Calculated results with some random noise added

Na(i) carrying total charge +1 in InGaZnO4 (ordered crystalline) was studied in approximate r2SCAN, where its energy barrier for diffusion (excluding formation) (along [0 1 0]) equals 0.8 eV.

Within approximate r2SCAN, Ni migration by the interstitial mechanism in Y3Al5O12 (Ia-3d) (garnet, charge +2, unpaired electrons: 2) is found to have a migration barrier (in all three dimensions) of 0.54 eV.

Ti_int carrying total charge +1 in ZnS (zinc-blende, unpaired electrons: 3) was studied in approximate r2SCAN (remark: If the spin changes on the way, to 1 unpaired electrons, the barrier in r2SCAN could be as low as 1.22 eV; If the spin changes on the way, to 1 unpaired electrons, the barrier in HSE06 could be as low as 1.34 eV), where its migration barrier (in all three dimensions) equals 1.36 eV.

Within approximate r2SCAN, N migration by the interstitial mechanism in SnO2 (P42/mnm) (rutile, charge +3) is found to have a diffusion barrier (along [0 0 1]) of 0.62 eV.